ML-r2SCAN with HSE06 band edges predicts that the 3C-SiC (110)/VP interface (remark: this method failed a lab check) has an electron barrier of 0.50 eV.
ML-r2SCAN predicts that PtO on an a-Al2O3 substrate, with 4.5 O/nm² at the interface (remark: a learned potential made the glass; this method failed a lab check) has an effective work function of 5.73 eV.
ML-r2SCAN+U predicts that tetragonal Hf15SiO32 (space group P-4m2) has a formation energy of -3.78 eV/atom.
ML-PBEsol gives a (100)-oriented tetragonal Rh2K2Rb2I surface (space group I4/mmm) a work function of 2.12 eV.
ML-r2SCAN gives tetragonal Ru6Al2Mn7Mg14 (space group P4_2/nnm) a shear modulus of 48.3 GPa.
ML-r2SCANh predicts that tetragonal CdK2SiSe4 (space group I-42m) has an electronic permittivity of 4.62.
ML-r2SCAN gives AuCu3-type In3Tm a plasma frequency of 6.70 eV.
ML-r2SCAN, quasi-harmonic to first order predicts that Ba6Hf3GaGe3 (space group Immm) has a mean linear thermal expansion at 300 K by r2SCAN of 14.1 10⁻⁶/K.
ML-r2SCAN gives a (110)-oriented tetragonal ordered ZnTe0.75Se0.25 surface (space group I-42m) a surface energy of 0.34 J/m2.
ML-r2SCAN gives the β-Ga2O3 (100)/TaB2 interface an interface energy of 1.11 J/m².
ML-r2SCAN+rVV10 gives monoclinic CdSiHg7As8P8C7 (space group C2/c) (temperature: 300) a mean lattice thermal conductivity with one isotope of each element at 300 K by the Boltzmann equation in r2SCAN of 0.92 W/(m K).
ML-r2SCAN predicts that the (301) surface of FrPd8 (space group I4/mmm) has a surface energy of 0.96 J/m2.
ML-r2SCAN gives rhombohedral InZn3 (space group R3) a plasma energy in r2SCAN of 7.50 eV.
ML-r2SCAN predicts that a (111)-oriented monoclinic MoCaMg2O6 surface (space group P2_1/c) has a surface energy of 1.01 J/m2.
ML-HSE06 with spin–orbit coupling predicts that a Ge0.40625Si0.59375/Ge heterostructure (substrate: Si0.03Ge0.97(001)) (remark: this method failed a lab check) has a hole barrier from the first layer into the second of -0.34 eV.
ML-r2SCAN+rVV10 predicts that In0.54Ge0.31W0.15O1.88 glass (remark: a learned potential made the glass) has a formation energy of -1.86 eV/atom.